ML-r2SCAN+rVV10 predicts that glassy GeTeS (atomic ratio Ge:Te:S = 14:58:28) (remark: a learned potential made the glass) has a mean coordination of 2.4.
ML-DFT-r2SCAN predicts that melt-quenched amorphous CoAlB (atomic ratio Co:Al:B = 52:9:39) (remark: a learned potential made the glass) has a mean coordination of 11.5.
ML-DFT-r2SCAN predicts that melt-quenched amorphous FeCoMoB (atomic ratio Fe:Co:Mo:B = 48:15:11:26) (remark: a learned potential made the glass) has a mean coordination of 12.0.
ML-DFT-r2SCAN predicts that amorphous Nb81B14Ni5 (remark: a learned potential made the glass) has a mean coordination of 12.3.
ML-DFT-r2SCAN predicts that amorphous Co65B16Fe19 (remark: a learned potential made the glass) has a mean coordination of 12.3.
ML-r2SCAN+rVV10 gives glassy SiC0.22 (ρ = 2.336 g/cm³) (remark: a learned potential made the glass; the potential biases the coordination) a mean coordination of 3.9.
ML-r2SCAN+rVV10 predicts that amorphous Si11Te57Se32 (remark: a learned potential made the glass) has a mean coordination of 2.3.
ML-DFT-r2SCAN predicts that amorphous Ca56Ti44 (remark: a learned potential made the glass) has a mean coordination of 12.2.
ML-DFT-r2SCAN gives amorphous Fe51Ni28B21 (remark: a learned potential made the glass) a mean coordination of 12.1.
ML-r2SCAN+rVV10 gives glassy GeSbTe (atomic ratio Ge:Sb:Te = 5:24:71) (remark: a learned potential made the glass) a mean coordination of 2.6.
ML-r2SCAN+rVV10 predicts that glassy BCN (atomic ratio B:C:N = 33:59:8, ρ = 3.259 g/cm³) (remark: a learned potential made the glass; the potential biases the coordination) has a mean coordination of 4.1.
ML-DFT-r2SCAN predicts that Co-P-B metallic glass (30 at.% P and 9 at.% B, balance Co) (remark: a learned potential made the glass) has a mean coordination of 10.5.
ML-r2SCAN+rVV10 gives glassy PbTeSe (atomic ratio Pb:Te:Se = 33:42:25) (remark: a learned potential made the glass) a mean coordination of 3.5.
ML-r2SCAN+rVV10 gives glassy LaInTe (atomic ratio La:In:Te = 20:11:69) (remark: a learned potential made the glass) a mean coordination of 3.9.
ML-r2SCAN+rVV10 predicts that glassy GaGeSeS (atomic ratio Ga:Ge:Se:S = 7:57:24:12) (remark: a learned potential made the glass) has a mean coordination of 3.3.
ML-r2SCAN+rVV10 gives glassy AgGeAsSe (atomic ratio Ag:Ge:As:Se = 11:20:27:42) (remark: a learned potential made the glass) a mean coordination of 3.2.
ML-r2SCAN+rVV10 predicts that glassy TaH (atomic ratio Ta:H = 67:33, ρ = 1.923 g/cm³) (remark: a learned potential made the glass; the potential biases the coordination) has a mean coordination of 8.0.
ML-DFT-r2SCAN predicts that melt-quenched amorphous FeCoB (atomic ratio Fe:Co:B = 73:17:10) (remark: a learned potential made the glass) has a mean coordination of 12.5.
ML-r2SCAN+rVV10 gives amorphous Ga34Se66 (remark: a learned potential made the glass) a mean coordination of 3.0.
ML-r2SCAN+rVV10 gives glassy GeSiSe (atomic ratio Ge:Si:Se = 29:12:59) (remark: a learned potential made the glass) a mean coordination of 2.8.
ML-r2SCAN+rVV10 gives glassy SiN0.961 (ρ = 2.564 g/cm³) (remark: a learned potential made the glass; the potential biases the coordination) a mean coordination of 3.4.
ML-DFT-r2SCAN gives melt-quenched amorphous TiZrB (atomic ratio Ti:Zr:B = 76:18:6) (remark: a learned potential made the glass) a mean coordination of 11.9.
ML-r2SCAN+rVV10 predicts that glassy InCS (atomic ratio In:C:S = 26:45:29) (remark: a learned potential made the glass) has a mean coordination of 4.3.
ML-DFT-r2SCAN predicts that melt-quenched amorphous TaTiAlSi (atomic ratio Ta:Ti:Al:Si = 65:21:6:8) (remark: a learned potential made the glass) has a mean coordination of 12.5.